Surrogate-model predictions

Compound	Method	Remark	Work of separation [J m⁻²]
Fm-3m Pd(111) on P63/mmc Ti3Al(0001)	ML-estimated r2SCAN+rVV10	-	5.39
Re(0001) on Ca-ended CaZrO3(010) (orthorhombic perovskite structure)	ML-estimated r2SCAN+rVV10	this method failed a lab check: a work of adhesion's change between two substrates	1.13
ZnCr2O4(100) with a SnO(001) overlayer	ML-estimated r2SCAN+rVV10	-	0.85
P-3m1 Sb2Te(0001) on Fd-3m HfMo2(100)	ML-estimated r2SCAN+rVV10	-	2.93
HgIn(10-14) with a Ti2C(111) overlayer	ML-estimated r2SCAN+rVV10	-	2.81
AgYTe2(001) with a Bi2Se3(0001) overlayer	ML-estimated r2SCAN+rVV10	-	0.28
WC(10-10) with a NdMg2(100) overlayer	ML-estimated r2SCAN+rVV10	-	3.32
PbS(100) with a NbRu(110) overlayer	ML-estimated r2SCAN+rVV10	this method failed a lab check: work of separation	2.38
Pm-3m TiTc(100) on P42/mnm IrO2(110)	ML-estimated r2SCAN+rVV10	-	6.08
R-3m RbNdS2(10-14) on I-42d CuInTe2(110)	ML-estimated r2SCAN+rVV10	-	0.44
Sn(100) on AlN(11−20) (wurtzite structure)	ML-estimated r2SCAN+rVV10	this method failed its lab check	0.99
K(110) on Ti-ended Ti2AlC(0001) (211 MAX structure)	ML-estimated r2SCAN+rVV10	this method has passed no lab check, and failed one on pairs that react	0.92
Nb(110) on a Si-terminated Mo3Si(110) substrate	ML-estimated r2SCAN+rVV10	this method has passed no lab check, and failed one on pairs that react	4.11
P63/mmc CuScO2(11-20) on Fm-3m MgSe(100)	ML-estimated r2SCAN+rVV10	-	0.97
P63/mmc K3Sb(0001) on P-3m1 MgO2H2(0001)	ML-estimated r2SCAN+rVV10	-	0.43
Pnma TiSi(210) on P4/mbm YB4(001)	ML-estimated r2SCAN+rVV10	-	3.01